Machine-learned estimates follow: all values approximate what the named method would give, and none is a calculation or measurement. Some random noise has been added.

The surrogate HSE06 E_bind (neutral defects, positive means attraction) for Ga on Mo's site next to interstitial Ni in 2H-MoS2 (P63/mmc) is 1.1 eV.
Within surrogate r2SCAN, the segregation energy for P occupying one Ge site at the interface that Ge(110) forms with Mo (remark: an idealized interface) comes to -1.7 eV.
System: the boron–beryllium complex (B_C–Be_C) in diamond (C); functional: surrogate HSE06; pairing energy (positive if bound) for neutral pair from neutral constituents: 1.7 eV.
Density functional theory with surrogate HSE06 puts the pair binding energy (neutral defects, energy released on pairing) for the N-Pt pair (N_{Ge}–Pt_{Si}) in zinc-blende SiGe (ordered alloy) at about 1.8 eV.
For reference, the surrogate HSE06 Eb (neutral defects, energy released on pairing) for a Pt(Zn)-Ag(i) pair in cubic zinc(II) selenide is 1.2 eV.
Surrogate HSE06 puts the binding energy (positive if they attract) (between neutral defects) for a vacancy next to Ni in an interstitial position in α-Ge at 2.62 eV.
We consider the Au(001)/CoSi(110) interface after the addition of 1.2e15 Mn atoms per square centimetre (remark: this method has passed no lab check, and failed one on pairs that react), for which the surrogate r²SCAN+rVV10 work of adhesion (energy per area to part the interface into relaxed surfaces, leaving the impurity where the energy is lower) is 3.63 J m⁻².
